ML-r²SCAN+rVV10 predicts that Ba4MnNi (P2/m, monoclinic) has an unscreened plasma frequency of 1.78 eV. ML-r²SCAN gives Ag3Hf2IrNi10Y2 (R3m, rhombohedral) an unscreened plasma frequency of 2.49 eV. ML-r²SCAN predicts that Ag2Al7La3 (R-3m, rhombohedral) has an unscreened plasma frequency of 3.48 eV. ML-r²SCAN predicts that Y8Cd2Te (C2/m) has an unscreened plasma frequency of 1.67 eV. ML-r²SCAN predicts that In4Ir15Sn (P4/mmm, tetragonal) has an unscreened plasma frequency of 3.97 eV. ML-r²SCAN gives AsCoScTe (P3m1, trigonal) an unscreened plasma frequency of 2.21 eV. ML-r²SCAN gives Ac6MnZn (P4/mmm, tetragonal) an unscreened plasma frequency of 2.75 eV. ML-r²SCAN predicts that Al2Hf2Si3 (R-3m, rhombohedral) has an unscreened plasma frequency of 4.36 eV. ML-r²SCAN gives YMo6Se4S4 (P1) an unscreened plasma frequency of 1.06 eV. ML-r²SCAN predicts that Mg10Nb6Pt12Rh20Ti3 (P-42m, tetragonal) has an unscreened plasma frequency of 2.75 eV. ML-r²SCAN predicts that In4MnNi2 (P4/mmm, tetragonal) has an unscreened plasma frequency of 4.67 eV. ML-r²SCAN+rVV10 gives CrLa2Sc2Te8Ti2 (Pm, monoclinic) an unscreened plasma frequency of 0.98 eV. ML-r²SCAN predicts that Ba4MgGa3NiGe3Pd8 (Pm) has an unscreened plasma frequency of 3.28 eV. ML-r²SCAN gives Pd4Sb12Sn (Im-3, cubic) an unscreened plasma frequency of 3.72 eV. ML-r²SCAN gives Fe8MnPd20Zn7 (R3m, rhombohedral) an unscreened plasma frequency of 4.63 eV. ML-r²SCAN predicts that AlAu3Cu3GaPd8 (P1, triclinic) has an unscreened plasma frequency of 4.82 eV. ML-r²SCAN+rVV10 predicts that CaCoP (P4/nmm) has an unscreened plasma frequency of 3.08 eV. ML-r²SCAN predicts that GaSr2Zn3 (Fmmm, orthorhombic) has an unscreened plasma frequency of 4.13 eV. ML-r²SCAN gives BaPd3S4 (Pm-3n, cubic) an unscreened plasma frequency of 0.76 eV. ML-r²SCAN gives Ga2LaTi2 (P4/m, tetragonal) an unscreened plasma frequency of 1.85 eV. ML-r²SCAN predicts that CuIn3Tb6Zr2 (P4/mmm, tetragonal) has an unscreened plasma frequency of 2.63 eV. ML-r²SCAN+rVV10 gives Sr8Rh5S (C222) an unscreened plasma frequency of 1.96 eV. ML-r²SCAN predicts that GaGe4Pt3Y2 (Fm-3m, cubic) has an unscreened plasma frequency of 4.28 eV. ML-r²SCAN gives Co14MnV (P4/mmm, tetragonal) an unscreened plasma frequency of 4.23 eV. ML-r²SCAN predicts that GaMg4Rh2Si (P-6m2, hexagonal) has an unscreened plasma frequency of 5.40 eV. ML-r²SCAN predicts that Y12Ni6Zn (Im-3) has an unscreened plasma frequency of 1.65 eV. ML-r²SCAN gives SbSn2Te (R-3m, rhombohedral) an unscreened plasma frequency of 6.61 eV. ML-r²SCAN predicts that In8La3 (Immm, orthorhombic) has an unscreened plasma frequency of 3.15 eV. ML-r²SCAN gives NiRu2Ga3 (Cmmm) an unscreened plasma frequency of 4.84 eV. ML-r²SCAN predicts that Ag3La4Te (Pmm2, orthorhombic) has an unscreened plasma frequency of 2.48 eV. ML-r²SCAN predicts that Ca2Rh3Sb (R-3m) has an unscreened plasma frequency of 3.83 eV. ML-r²SCAN predicts that La2NiSi2 (C2/m, monoclinic) has an unscreened plasma frequency of 2.02 eV.